Ni30OsAl9 intermetallic [I4/m], (211) facet by ML-BEEF-vdW, on RPBE's structures → BEEF-vdW nitrogen adsorption energy E_ads -0.66 eV
CaMn5Al7 [Imm2], (010) surface by ML-r2SCAN → ΔE_F* (r2SCAN) -2.08 eV
PtTi2O6 [Pca21], (110) surface by ML-r2SCAN → ΔE_H* (r2SCAN) -1.70 eV
LaRhC2 [P41], (102) surface by an ML model of the study of adsorption in HSE06+D4 (starting from r2SCAN's structures) → COOH adsorption energy (HSE06+D4) -2.22 eV
Sc9Cu3Si4AsC5(101) slab [Ima2] by ML-RPBE → ΔE_O (RPBE) -2.07 eV
scandium uranium selenide ScUSe3 [Cmcm], (131) facet by ML-RPBE → DFT-RPBE CO adsorption energy -0.73 eV
zirconium titanium germanide ZrTi6Ge4 [R-3m], (10-14) facet by an ML model of the study of adsorption in HSE06 (starting from r2SCAN's structures) → N adsorption energy (HSE06) -3.06 eV
PdAg4Au7 intermetallic [P-3m1], (0001) facet by ML-RPBE → ΔE_N (RPBE) 2.74 eV
Mo6CrRe2C9 [P-62m], (10-12) surface by ML-RPBE → DFT-RPBE OH adsorption energy -1.07 eV
ScZn4Ge2 [P3m1], (01-12) surface by ML-RPBE → ΔE_H (RPBE) -0.14 eV
Mn3Rh intermetallic [Immm], (001) facet by ML-r2SCAN → ΔE_H* (r2SCAN) -0.58 eV
La4Y15Mg5 intermetallic [R-3c], (10-10) facet by an ML model of the study of adsorption in HSE06+D4 (starting from r2SCAN+rVV10's structures) → CO adsorption energy (HSE06+D4) -3.50 eV
cobalt indium selenide Co4InSe8 [F-43m], (110) facet by ML-RPBE → ΔE_N (RPBE) 1.48 eV
ZrMnZn4 intermetallic [F-43m], (110) facet by ML-RPBE → DFT-RPBE CO adsorption energy -1.36 eV
rubidium gallium fluoride RbGaF4 [P4/mmm], (001) facet by an ML model of the study of adsorption in HSE06+D4 (starting from r2SCAN's structures) → CO adsorption energy (HSE06+D4) -0.14 eV
magnesium vanadium oxide Mg4V2O9 [P-3c1], (01-14) facet by ML-RPBE → ΔE_N (RPBE) 2.17 eV